Machine-learning estimates, not calculations

ML-predicted r2SCAN+rVV10 predicts that Fm-3m TiN(100) on Fm-3m Co2MnAl(100) has a work of separation of 3.02 J/m².
ML-predicted r2SCAN+rVV10 gives P4/mmm CoPt(001) on P63/mmc Re(10-11) a work of separation of 5.75 J/m².
ML-predicted r2SCAN+rVV10 gives Bi2GeO5(110) deposited on tetragonal barium titanate (110) a work of separation of 1.29 J/m².
ML-predicted r2SCAN+rVV10 predicts that tantalum nitride (10-10) [P-62m] deposited on Sr3P4(110) (remark: this method failed a lab check: work of separation) has a work of separation of 2.65 J/m².
ML-predicted r2SCAN+rVV10 predicts that rubidium bromide (100) deposited on RbTmO2(0001) has a work of separation of 0.17 J/m².
ML-predicted r2SCAN+rVV10 predicts that P63mc MoN(10-10) on Cmcm LaRh(010) has a work of separation of 2.48 J/m².
ML-predicted r2SCAN+rVV10 gives praseodymium(0001) deposited on calcium scandate (100) (remark: this method failed a lab check: work of separation) a work of separation of 1.32 J/m².
ML-predicted r2SCAN+rVV10 gives R-3m CaUO4(01-12) on Fm-3m BaF2(111) a work of separation of 0.49 J/m².
ML-predicted r2SCAN+rVV10 gives iron platinum (001) deposited on titanium(10-10) a work of separation of 5.78 J/m².
ML-predicted r2SCAN+rVV10 predicts that cubic tantalum nitride (100) deposited on calcium scandate (100) (remark: this method failed a lab check: work of separation) has a work of separation of 1.45 J/m².
ML-predicted r2SCAN+rVV10 predicts that P4/mcc TaTe4(110) on Fm-3m Cu(100) has a work of separation of 1.39 J/m².
ML-predicted r2SCAN+rVV10 gives rhenium(0001) deposited on Ti-terminated Ti2AlC(0001) (211 MAX type) (remark: this method has passed no lab check, and failed one on pairs that react) a work of separation of 5.29 J/m².
ML-predicted r2SCAN+rVV10 predicts that niobium digermanide (10-10) deposited on Rb2PtS2(001) (remark: this method failed a lab check: work of separation) has a work of separation of 0.48 J/m².
ML-predicted r2SCAN+rVV10 predicts that scandium diboride (11-20) deposited on SrHg(100) has a work of separation of 1.79 J/m².
ML-predicted r2SCAN+rVV10 predicts that zinc(0001) deposited on strontium yttrium oxide (100) (remark: this method failed a lab check: work of separation) has a work of separation of 0.82 J/m².
ML-predicted r2SCAN+rVV10 gives ferric oxide (01-12) deposited on dicalcium silicate (010) a work of separation of 1.46 J/m².